## Nb$_{3}$C [Cm]
ML-r2SCAN results
ρ(300 K): 58 μΩ·cm

## Pt$_{3}$Ir [Pm$\bar{3}$m]
ML-PBEsol results
ρ(300 K): 12.9 μΩ·cm

## AlY$_{4}$Si$_{4}$ [C2/m]
ML-PBEsol results
ρ(300 K): 39.3 μΩ·cm

## MgCuZn [P-4m2]
ML-r2SCAN results
ρ(300 K): 6.4 μΩ·cm

## PtZr$_{8}$C$_{4}$ [I4/m]
ML-r2SCAN results
ρ(300 K): 67 μΩ·cm

## Y3PdZn3As2 [P-62m]
ML-r2SCAN results
ρ(300 K): 68 μΩ·cm

## Ti$_{3}$Ta$_{2}$Ge [P6$_{3}$/mmc]
ML-r2SCAN results
ρ(300 K): 79 μΩ·cm

## In$_{11}$Sr$_{3}$ [Immm]
ML-r2SCAN results
ρ(300 K): 38.1 μΩ·cm

## FeSmGe$_{3}$ [Cmmm]
ML-r2SCAN results
ρ(300 K): 68 μΩ·cm

## PbAg$_{10}$CoAl$_{6}$ [R$\bar{3}$m]
ML-PBEsol results
ρ(300 K): 16.5 μΩ·cm

## AgP3 [R-3m]
ML-PBEsol results
ρ(300 K): 30.4 μΩ·cm

## Cd$_{2}$Ti$_{4}$N [Fd$\bar{3}$m]
ML-PBEsol results
ρ(300 K): 121 μΩ·cm